Crystal	Space group	Theory	Resistivity times mean free path [×10⁻¹⁶ Ω m²]
Y3InS	P21/m, no. 11	ML-r²SCAN	32
LaPd4Pt	C2, no. 5	ML-r²SCAN	16
V5MnRu4	P4/mmm, no. 123	ML-r²SCAN	8
LaCu2In	Fm-3m, no. 225	ML-r²SCAN	17
LaRh3Zn2	Cmmm, no. 65	ML-r²SCAN	14
CaAg2P2	I4/mmm, no. 139	ML-r²SCAN	26
Hf4Fe3S	Pmmm	ML-r²SCAN	21
InSn3Bi	P21/m	ML-r2SCAN+rVV10	16
YFe4Pd	C2/m	ML-r²SCAN	16
RuZr2C	R-3m, no. 166	ML-r²SCAN	17
Ba6PdZn	C2/m, no. 12	ML-r2SCAN+rVV10	46
Sc8CO4I3	R-3m	ML-r²SCAN	36
Au3IrGa3	C2/m	ML-r²SCAN	17
Al2Si	Cmcm, no. 63	ML-r²SCAN	7
Sr10Ca5B2Pt4Au3	I4/mcm, no. 140	ML-r²SCAN	45
Y6Bi3Sb2Se	C2/m, no. 12	ML-r2SCAN+rVV10	39
MgNb2Rh3	P4/mmm, no. 123	ML-r²SCAN	8
DyAu3Al7	R-3c, no. 167	ML-r²SCAN	30
Sc6As2Te3Sb	C2/m, no. 12	ML-r²SCAN	26
SnMnPd14	P4/mmm	ML-r²SCAN	11
Zr2Ni9Tc	P4/mmm, no. 123	ML-r²SCAN	25
Sc2Ni2In	Cmmm, no. 65	ML-r²SCAN	13
Np6Sn2AsTe3	C2/m, no. 12	ML-r2SCAN+rVV10	69
MnAu7	I4/mmm, no. 139	ML-r²SCAN	12
Eu3Hf3Sb4	P-6m2, no. 187	ML-r²SCAN	45
Pd3Fe2Mg8	P21/c	ML-r²SCAN	23
Ni5Au6As	Immm, no. 71	ML-r²SCAN	15
ZrAu2	Fddd, no. 70	ML-r²SCAN	24
Nb3Zn6Te2Rh3W6	P4/mmm, no. 123	ML-r²SCAN	27
Y2Rh3PtGe4	P-4m2, no. 115	ML-r²SCAN	16
Rh2InP	Pmmn, no. 59	ML-r²SCAN	16
Zr3Ga2In3	P63/mcm, no. 193	ML-r²SCAN	28